Machine-learning estimates, not calculations

According to ML-hybrid DFT (HSE06), the Sb_Si-Cl_C complex in 4H-SiC in P6₃mc has a complex binding energy for neutral defects (positive if bound) of 1.42 eV.